Ag2Nb4O11 (space group C2/m) by ML-DFT-r2SCAN → bulk modulus K 156 GPa